a-SiO2/GeO_x/a-HfO2 / ML-r2SCAN (remark: a learned potential made the glass; this method failed a lab check; the HfO2 is largely crystalline) / Vth change -0.060 V
a-SiO2/(Ti,C)Ox/a-HfO2 (Ti:C = 75:25 in the interlayer) / ML-r2SCAN (remark: a learned potential made the glass; this method failed a lab check; the HfO2 is largely crystalline) / Vth change -0.165 V
a-SiO2/(Cs,Hg)Ox/a-HfO2 (Cs:Hg = 50:50 in the interlayer) / ML-r2SCAN (remark: a learned potential made the glass; this method failed a lab check; the HfO2 is largely crystalline) / Vth change -1.664 V
a-SiO2/(Nb,Li)Ox/a-HfO2 (Nb:Li = 75:25 in the interlayer) / ML-r2SCAN (remark: a learned potential made the glass; this method failed a lab check; the HfO2 is largely crystalline) / Vth change -0.434 V
a-SiO2/(Lu,La)Ox/a-HfO2 (Lu:La = 50:50 in the interlayer) / ML-r2SCAN (remark: a learned potential made the glass; this method failed a lab check; the HfO2 is largely crystalline) / Vth change -0.449 V
a-SiO2/(Be,Sr)Ox/a-HfO2 (Be:Sr = 75:25 in the interlayer) / ML-r2SCAN (remark: a learned potential made the glass; this method failed a lab check; the HfO2 is largely crystalline) / Vth change -0.315 V
a-SiO2/(Tb,Y)Ox/a-HfO2 (Tb:Y = 75:25 in the interlayer) / ML-r2SCAN (remark: a learned potential made the glass; this method failed a lab check; the HfO2 is largely crystalline) / Vth change -0.409 V
a-SiO2/(Ba,Lu)Ox/a-HfO2 (Ba:Lu = 50:50 in the interlayer) / ML-r2SCAN (remark: a learned potential made the glass; this method failed a lab check; the HfO2 is largely crystalline) / Vth change -0.869 V
a-SiO2/(B,Pm)Ox/a-HfO2 (B:Pm = 75:25 in the interlayer) / ML-r2SCAN (remark: a learned potential made the glass; this method failed a lab check; the HfO2 is largely crystalline) / Vth change -0.295 V
a-SiO2/(Mo,Ce)Ox/a-HfO2 (Mo:Ce = 75:25 in the interlayer) / ML-r2SCAN (remark: a learned potential made the glass; this method failed a lab check; the HfO2 is largely crystalline) / Vth change -0.395 V
a-SiO2/(V,Po)Ox/a-HfO2 (V:Po = 75:25 in the interlayer) / ML-r2SCAN (remark: a learned potential made the glass; this method failed a lab check; the HfO2 is largely crystalline) / Vth change -0.601 V
a-SiO2/(Bi,P)Ox/a-HfO2 (Bi:P = 50:50 in the interlayer) / ML-r2SCAN (remark: a learned potential made the glass; this method failed a lab check; the HfO2 is largely crystalline) / Vth change -0.684 V
a-SiO2/(Po,Mg)Ox/a-HfO2 (Po:Mg = 75:25 in the interlayer) / ML-r2SCAN (remark: a learned potential made the glass; this method failed a lab check; the HfO2 is largely crystalline) / Vth change -0.782 V
amorphous SiO2/HfO2 with an oxide layer of 50% Al and 50% Tc / ML-r2SCAN (remark: a learned potential made the glass; this method failed a lab check; the HfO2 is largely crystalline) / Vth change -0.043 V
a-SiO2/NdO_x/a-HfO2 / ML-r2SCAN (remark: a learned potential made the glass; this method failed a lab check; the HfO2 is largely crystalline) / Vth change -0.574 V
stack with Zr oxide between amorphous SiO2 and amorphous HfO2 at a coverage of 3.6×10¹⁴ cations/cm² / ML-r2SCAN (remark: a learned potential made the glass; this method failed a lab check; the HfO2 is largely crystalline) / Vth change -0.091 V
a-SiO2/(Nd,Ca)Ox/a-HfO2 (Nd:Ca = 50:50 in the interlayer) / ML-r2SCAN (remark: a learned potential made the glass; this method failed a lab check; the HfO2 is largely crystalline) / Vth change -0.772 V
a-SiO2/(Ta,Tc)Ox/a-HfO2 (Ta:Tc = 50:50 in the interlayer) / ML-r2SCAN (remark: a learned potential made the glass; this method failed a lab check; the HfO2 is largely crystalline) / Vth change -0.252 V
a-SiO2/(Tb,Rb)Ox/a-HfO2 (Tb:Rb = 75:25 in the interlayer) / ML-r2SCAN (remark: a learned potential made the glass; this method failed a lab check; the HfO2 is largely crystalline) / Vth change -0.819 V
a-SiO2/(P,In)Ox/a-HfO2 (P:In = 75:25 in the interlayer) / ML-r2SCAN (remark: a learned potential made the glass; this method failed a lab check; the HfO2 is largely crystalline) / Vth change -0.386 V
a-SiO2/(Gd,Pm)Ox/a-HfO2 (Gd:Pm = 75:25 in the interlayer) / ML-r2SCAN (remark: a learned potential made the glass; this method failed a lab check; the HfO2 is largely crystalline) / Vth change -0.477 V
a-SiO2/(B,In)Ox/a-HfO2 (B:In = 75:25 in the interlayer) / ML-r2SCAN (remark: a learned potential made the glass; this method failed a lab check; the HfO2 is largely crystalline) / Vth change -0.127 V
a-SiO2/(Ac,Ba)Ox/a-HfO2 (Ac:Ba = 75:25 in the interlayer) / ML-r2SCAN (remark: a learned potential made the glass; this method failed a lab check; the HfO2 is largely crystalline) / Vth change -0.826 V
a-SiO2/(Ce,Po)Ox/a-HfO2 (Ce:Po = 50:50 in the interlayer) / ML-r2SCAN (remark: a learned potential made the glass; this method failed a lab check; the HfO2 is largely crystalline) / Vth change -0.709 V
a-SiO2/SmO_x/a-HfO2 / ML-r2SCAN (remark: a learned potential made the glass; this method failed a lab check; the HfO2 is largely crystalline) / Vth change -0.492 V
a-SiO2/(Sc,Nb)Ox/a-HfO2 (Sc:Nb = 50:50 in the interlayer) / ML-r2SCAN (remark: a learned potential made the glass; this method failed a lab check; the HfO2 is largely crystalline) / Vth change -0.106 V
a-SiO2/(Gd,W)Ox/a-HfO2 (Gd:W = 75:25 in the interlayer) / ML-r2SCAN (remark: a learned potential made the glass; this method failed a lab check; the HfO2 is largely crystalline) / Vth change -0.310 V
a-SiO2/(Gd,Lu)Ox/a-HfO2 (Gd:Lu = 50:50 in the interlayer) / ML-r2SCAN (remark: a learned potential made the glass; this method failed a lab check; the HfO2 is largely crystalline) / Vth change -0.345 V
a-SiO2/(Be,Sn)Ox/a-HfO2 (Be:Sn = 75:25 in the interlayer) / ML-r2SCAN (remark: a learned potential made the glass; this method failed a lab check; the HfO2 is largely crystalline) / Vth change 0.064 V
a-SiO2/(Ge,Nb)Ox/a-HfO2 (Ge:Nb = 75:25 in the interlayer) / ML-r2SCAN (remark: a learned potential made the glass; this method failed a lab check; the HfO2 is largely crystalline) / Vth change -0.105 V
a-SiO2/TbO_x/a-HfO2 / ML-r2SCAN (remark: a learned potential made the glass; this method failed a lab check; the HfO2 is largely crystalline) / Vth change -0.410 V
a-SiO2/(Be,Hg)Ox/a-HfO2 (Be:Hg = 50:50 in the interlayer) / ML-r2SCAN (remark: a learned potential made the glass; this method failed a lab check; the HfO2 is largely crystalline) / Vth change -0.499 V